Learned estimates of DFT results for known or invented materials (not simulated directly)

Calculations on ordered Al0.5In0.5Mo6W5 (R3m, no. 160) with ML-r2SCAN yield a spin polarization of the current of -5 %.
With ML-r2SCAN+rVV10, we obtain for AuRe2Se4 (Fd-3m) a spin polarization of the current of 3 %.
With ML-r2SCAN, we obtain for Fe2Co3Cu (P-1, no. 2) a spin polarization of the current of 81 %.
Calculations on Ti6CrAs (Pm-3, no. 200) with ML-r2SCAN yield a spin polarization of the current of 5 %.
Calculations on CrFeO4 (Cmmm, no. 65) with ML-r2SCAN+U yield a spin polarization of the current of 98 %.
With ML-r2SCAN, we obtain for MgRu2B2 (P4/mbm) a spin polarization of the current of 0 %.
With ML-r2SCAN, we obtain for Mn4Os4O11 (Pm, no. 6) a spin polarization of the current of -4 %.
Calculations on Ca5Hf3Cr2Ni6Ge12 (P422, no. 89) with ML-r2SCAN yield a spin polarization of the current of 1 %.
With ML-r2SCAN, we obtain for Ta2CoRh5 (Pbam) a spin polarization of the current of -11 %.
With ML-r2SCAN, we obtain for CuTi2S4 (C2/m, no. 12) a spin polarization of the current of 32 %.
With ML-r2SCAN, we obtain for FeNi4Se (C2/m, no. 12) a spin polarization of the current of 50 %.
Calculations on CrGe3 (Im-3, no. 204) with ML-r2SCAN yield a spin polarization of the current of -11 %.
Calculations on Ni8Te7Se (Amm2) with ML-r2SCAN yield a spin polarization of the current of 16 %.
With ML-r2SCAN, we obtain for Mn2Be17SnPd4 (Pnma, no. 62) a spin polarization of the current of 9 %.
Calculations on MgMnRu4Hg2 (P4/mmm, no. 123) with ML-r2SCAN yield a spin polarization of the current of 14 %.
Calculations on Ba2RhCoZn (P-3m1) with ML-r2SCAN yield a spin polarization of the current of 22 %.